Estimates for ideal, clean interfaces

According to ML-estimated r2SCAN+rVV10, cubic Laves phase NdPt2 (110) on top of orthorhombic MgGeN2 (010) (remark: this method failed a lab check: work of separation) has a work of separation of 2.21 J/m^2. According to ML-estimated r2SCAN+rVV10, orthorhombic PdSi (011) on top of cubic Nb3Sn (110) has a work of separation of 4.12 J/m^2. According to ML-estimated r2SCAN+rVV10, AuCu3-type TmIn3 (110) on top of D8m V5Si3 (110) has a work of separation of 2.76 J/m^2. At the ML-estimated r2SCAN+rVV10 level, Fm-3m NdS(100) on Fm-3m PbTe(100) (remark: this method failed a lab check: work of separation) shows a work of separation of 0.69 J/m^2.